ML-r2SCAN+rVV10 with HSE06 band edges predicts that Fm-3m Cu(111) on P42/mnm SnO2(110), fit 3 (remark: this method failed a lab check) has an n-type Schottky barrier height of -0.12 eV.
ML-r2SCAN predicts that V4ZnGaN2 (space group P-6m2) has a plasma frequency ωp of 2.50 eV.
ML-r2SCAN+rVV10 with HSE06 band edges gives P-3m1 HfS2(0001) on Pmn21 Cu2MgSiS4(010), fit 2 a valence band offset (film relative to the substrate) of -0.73 eV.
ML-r2SCAN gives TiMn₄Al₂C₃ (space group R3̄m, No. 166) a resistivity ρ at 300 K of 39.4 micro-ohm cm.
ML-r2SCAN+rVV10 gives PbSn₃O₈ (space group P2, No. 3) an estimated band-gap energy of 1.22 eV.
ML-r2SCAN+rVV10 predicts that C19H15NO2 (space group P-1) has a hole eff. mass of 8.9 m_e.
ML-r2SCAN+rVV10 with HSE06 band edges predicts that a film of monoclinic PrCuS₂(001) on cubic NaCl(100) (remark: 4f levels left out) has a valence band offset (film relative to the substrate) of 3.00 eV.
ML-r2SCAN+rVV10 gives C₁₃H₁₃N₃O₃ (space group P1̄, No. 2) a hole eff. mass of 8.7 m_e.